Within ML-r2SCAN, Mg3CrSe4 (space group Pm-3m) is found to have a predicted E_gap of 0.00 eV.

Cu(111) bonded to SnO2(110) was studied in ML-r²SCAN+rVV10 with HSE06 band edges, where its n-type Schottky barrier equals -0.15 eV.